Surrogate-model predictions

| Formula | Symmetry | System | Functional | Remark | Result |
|---|---|---|---|---|---|
| monoclinic ZrO2 | P21/c | Hf on Zr's site next to W on Zr's site | ML-estimated HSE06 | shallow levels aren't counted | (+/0) level relative to the valence band maximum 3.51 eV |
| wurtzite ZnO | P63mc | In on Zn's site next to Mn on Zn's site | ML-HSE06 | shallow levels aren't counted | (2+/+) level relative to the valence band maximum 0.47 eV |
| α-quartz GeO2 | - | Cl–C complex (Cl_i–C_i) | estimated HSE06 | shallow levels aren't counted | (0/-) level relative to the valence band maximum 4.31 eV |
| diamond cubic Si | Fd-3m | F–Cr complex (F_i–Cr_i) | ML-estimated HSE06 | shallow levels aren't counted | (2+/0) level relative to the valence band maximum 0.24 eV |
| beta-Ga2O3 | - | defect pair of a vanadium interstitial and Li replacing Ga | ML-estimated HSE06 | shallow levels aren't counted | (2+/+) level relative to the valence band maximum 0.99 eV |
| 2H-WS2 | P63/mmc | F–C complex (F_i–C_W) | surrogate HSE06 | shallow levels aren't counted | (2-/3-) level relative to the valence band maximum 1.51 eV |
| bixbyite In2O3 | Ia-3 | Ca on In's site next to Na on In's site | ML-HSE06 | shallow levels aren't counted | (+/0) level relative to the valence band maximum 0.41 eV |
| sinoite (Si2N2O) | - | Be–Be complex (Be_i–Be_i) | ML-estimated HSE06 | shallow levels aren't counted | (2+/0) level relative to the valence band maximum 3.88 eV |
| quartz (SiO2) | P3221 | O–Fe complex (O_i–Fe_i) | estimated HSE06 | shallow levels aren't counted | (+/0) level relative to the valence band maximum 2.81 eV |
| zinc-blende Si0.5Ge0.5 | - | F–C complex (F_i–C_i), chemically ordered alloy | surrogate HSE06 | shallow levels aren't counted | (0/-) level relative to the valence band maximum 0.5 eV |
| wurtzite GaN | P63mc | Li on Ga's site next to a vacancy of Ga | ML-predicted HSE06 | shallow levels aren't counted | (3-/4-) level relative to the valence band maximum 2.61 eV |
| 2H-WSe2 | - | Mg–F complex (Mg_W–F_Se) | estimated HSE06 | shallow levels aren't counted | (0/-) level relative to the valence band maximum 0.31 eV |